All values below are estimates from a machine-learned model of what the named method would give, not calculations or measurements. Some random noise has been added.

The surrogate HSE06 data give the defect-defect binding energy for 1L-WS2 with one iron atom in place of a host W atom sitting right next to the ruthenium adatom (remark: all defects neutral) as 3.0 eV.
Density functional theory with surrogate HSE06 puts the binding energy (positive if they attract) (between neutral defects) for a bromine–titanium defect pair (Br_C–Tiᵢ) in cubic C (carbon) (No. 227) at 2.6 eV.
In the surrogate HSE06 description of a pair made of a strontium vacancy and a gallium-on-titanium substitution in antiferrodistortive O3SrTi, the association energy for neutral defects (isolated defects minus complex) is -0.6 eV.
For La_W-N_S in tungstenite (tungsten disulphide) (P6_3/mmc), the E_bind for neutral pair from neutral constituents (positive if bound) expected from surrogate HSE06 is 0.5 eV.
